Estimated by a model fitted to DFT

baddeleyite-type HfO2, P dopant on an O site next to an O interstitial by surrogate HSE (remark: shallow levels aren't counted) => (−/3−) defect level above the top of the valence band 3.53 eV